# Approximate values from a learned model for known or invented materials

When crystalline Y on amorphous HfSiO4 with 4.5 O/nm² between them is calculated with ML-r2SCAN (remark: a learned potential made the glass), the rigid work of separation is 3.23 J/m2.
We ran ML-r2SCAN on the crystalline AuMo–a-HfO2 interface, with 4.5 O/nm² at the interface (remark: a learned potential made the glass) and found that its rigid work of separation is 2.58 J/m2.
We ran ML-r2SCAN on CaZr on amorphous SiO2 (remark: a learned potential made the glass) and found that its rigid work of separation is 2.83 J/m2.
We ran ML-r2SCAN on V3Tl on amorphous SiO2 (remark: a learned potential made the glass) and found that its rigid work of separation is 0.41 J/m2.
We ran ML-r2SCAN on the largely disordered Ru3Sr–a-Al2O3 interface (remark: a learned potential made the glass) and found that its rigid work of separation is 3.06 J/m2.
When the largely disordered CuTi–a-SiO2 interface is calculated with ML-r2SCAN (remark: a learned potential made the glass), the rigid work of separation is 2.78 J/m2.
We ran ML-r2SCAN on the Ir3Sc–a-HfSiO4 interface (remark: a learned potential made the glass) and found that its rigid work of separation is 2.07 J/m2.
When the PdRu–a-SiO2 interface is calculated with ML-r2SCAN (remark: a learned potential made the glass), the rigid work of separation is 0.38 J/m2.